Ni(100)–ML ZrSe3 interface; ML-r2SCAN+rVV10 with HSE06 band edges (remark: this method failed a lab check); φBn: 0.17 eV
Ga10Be2Ba3Si2Ge3S30 (C2/c, #15), absolute temperature 300 K; ML-r2SCAN+rVV10; κL (isotopically pure): 0.92 W/m-K
intermetallic MgGa12Zn6 (R-3, #148); ML-r2SCAN; estimated band gap: 0.00 eV
C13H18N2O4 (Cc, #9); ML-r2SCAN+rVV10; estimated band gap: 3.36 eV
CuScGeSe3 (Cmcm), (001) surface, from the bulk band edges; ML-r2SCAN; VBM depth below vacuum: 5.02 eV
P-6m2 NbN(10-10) on Imma Zn2SnO4(001) [spinel (100)]; ML-r2SCAN+rVV10 with HSE06 band edges (remark: this method failed a lab check); φBn: 0.40 eV
Ca2Ga2O5 (Ima2); ML-r2SCAN; G: 68 GPa
ZnS(001)–TaPt3 interface; ML-r2SCAN with HSE06 band edges (remark: this method failed a lab check); φBn: 1.35 eV
2L-VSe2I2; ML-r2SCAN+rVV10 (remark: this method failed a lab check); separation work: 0.230 J/m^2
orthorhombic ZrPbO3, Sn_Zr center; ML-r2SCAN with HSE06 band edges (remark: further charges may be stable); (0/+) charge transition level above the VBM: 0.48 eV
(Ag,Rb)Ox-inserted amorphous SiO2/HfO2 (inserted cations: 50% Ag, 50% Rb); ML-r2SCAN (remark: a learned potential made the glass; this method failed a lab check; the HfO2 is largely crystalline); Vth shift: -1.546 V
amorphous TaGeBaSrOx (Ta:Ge:Ba:Sr = 50:17:17:16); ML-r2SCAN+rVV10 (remark: a learned potential made the glass); Young's modulus (Y): 68 GPa